Estimates for ideal, clean interfaces

Within ML-predicted r2SCAN+rVV10, Fm-3m Al(100) on I41/amd MoB(001) is found to have an ideal work of separation (W_sep) of 3.27 J m⁻².

Pnma Ni2Ge(001) on Fm-3m La(110) was studied in ML-predicted r2SCAN+rVV10, where its ideal work of separation (W_sep) equals 3.42 J m⁻².